Task: estimate the ML-r2SCAN+rVV10 result for As<sub>0.35</sub>Se<sub>0.58</sub>S<sub>0.07</sub> glass (remark: a learned potential made the glass).
Answer: mass per unit volume 4.26 g/cm3

Q: What does ML-r2SCAN+rVV10 give for amorphous As18Si5Te77 (remark: a learned potential made the glass)?
A: The mass per unit volume is 5.40 g/cm3.

Task: estimate the ML-r2SCAN+rVV10 result for P<sub>0.75</sub>Ta<sub>0.25</sub>O<sub>2.5</sub> glass (remark: a learned potential made the glass).
Answer: mass per unit volume 3.82 g/cm3

Q: What does ML-r2SCAN+rVV10 give for Sb<sub>0.41</sub>Te<sub>0.29</sub>Se<sub>0.25</sub>S<sub>0.05</sub> glass (remark: a learned potential made the glass)?
A: The mass per unit volume is 5.48 g/cm3.